Machine-learning estimates, not calculations

We ran estimated HSE on W substituting for Hf paired with La substituting for Hf (W<sub>Hf</sub>–La<sub>Hf</sub>) in ferroelectric orthorhombic HfO<sub>2</sub> and found that its binding energy (positive = bound) for La<sub>Hf</sub>[-] + W<sub>Hf</sub>[-] ⇌ (La<sub>Hf</sub>–W<sub>Hf</sub>)[2-] is 0.08 eV.